Predictions of a model fitted to DFT for known or invented materials (not first-principles results):

We ran ML-r²SCAN+rVV10 on the VS2H2(01-12) surface (R3m, #160) and found that its surface energy per unit area is 0.41 J m-2.
We ran ML-r2SCAN meta-GGA on the (10-10) surface of V3S4 (P63/m) and found that its surface energy per unit area is 0.72 J m-2.
We ran ML-r²SCAN+U on the (1-10) surface of Mg2Zr2AlV6FeO24 (P-1) and found that its surface energy per unit area is 0.69 J m-2.
When the MgAgPO4(110) surface (P21/c, #14) is calculated with ML-r2SCAN meta-GGA, the surface energy per unit area is 0.66 J m-2.
When the (210) surface of Zn4Te3S (P-43m) is calculated with ML-r²SCAN+rVV10, the surface energy per unit area is 0.62 J m-2.
When the Ni3ZnGe2As6(11-20) surface (P31m, #157) is calculated with ML-r2SCAN meta-GGA, the surface energy per unit area is 0.76 J m-2.
We ran ML-r2SCAN meta-GGA on the ZnGdO2Br(011) surface (Pnma, #62) and found that its surface energy per unit area is 0.62 J m-2.
When the (101) facet of Hf3NbB (hafnium niobium boride) (Cmcm, #63) is calculated with ML-r²SCAN+rVV10, the surface energy per unit area is 2.36 J m-2.
We ran ML-r²SCAN+rVV10 on the NbFr2SCl5(110) surface (I4mm, #107) and found that its surface energy per unit area is 0.21 J m-2.
We ran ML-r2SCAN meta-GGA on the Ba2SeS6(132) surface (P-1, #2) and found that its surface energy per unit area is 0.27 J m-2.
We ran ML-r2SCAN meta-GGA on the (001) facet of RbCaHgSb (rubidium calcium mercury antimonide) (P4/nmm, #129) and found that its surface energy per unit area is 0.19 J m-2.
We ran ML-r2SCAN meta-GGA on the Zn6Cu3SiSn2O15(20-1) surface (C2/c, #15) and found that its surface energy per unit area is 1.11 J m-2.
When the diiron boride(112) surface (I4/mcm, #140) is calculated with ML-r2SCAN meta-GGA, the surface energy per unit area is 2.80 J m-2.
We ran ML-r2SCAN meta-GGA on the Nb4Mg3O12Cl2(100) surface (C2/c, #15) and found that its surface energy per unit area is 0.35 J m-2.
When the (001) surface of CaMg6Ga2 (C2/m) is calculated with ML-r2SCAN meta-GGA, the surface energy per unit area is 0.72 J m-2.
When the (111) facet of TiCo4Sn intermetallic (F-43m, #216) is calculated with ML-r2SCAN meta-GGA, the surface energy per unit area is 1.81 J m-2.
We ran ML-r2SCAN meta-GGA on the (100) facet of Pd3Ge4 (palladium germanide) (Pnma, #62) and found that its surface energy per unit area is 1.05 J m-2.
We ran ML-r²SCAN+U on the (0001) facet of Ti6WO3 (titanium tungsten oxide) (P63/mmc, #194) and found that its surface energy per unit area is 1.93 J m-2.
We ran ML-DFT (PBEsol) on the (217) surface of Ti2Cr3Mo5Re4 (P4/mmm) and found that its surface energy per unit area is 3.44 J m-2.
We ran ML-r2SCAN meta-GGA on the (112) facet of Ti9InSn4Rh15 intermetallic (I4/mmm, #139) and found that its surface energy per unit area is 1.70 J m-2.
When the (210) facet of Ca6Hf9N16 (calcium hafnium nitride) (P-42m, #111) is calculated with ML-r2SCAN meta-GGA, the surface energy per unit area is 1.57 J m-2.
When the CaS4As2(101) surface (P42/mnm, #136) is calculated with ML-r2SCAN meta-GGA, the surface energy per unit area is 0.22 J m-2.
When the Cs5RbSi2Bi2As2(100) surface (Immm, #71) is calculated with ML-r²SCAN+rVV10, the surface energy per unit area is 0.26 J m-2.
We ran ML-r2SCAN meta-GGA on the Cs3BO8(101) surface (I-42m, #121) and found that its surface energy per unit area is 0.22 J m-2.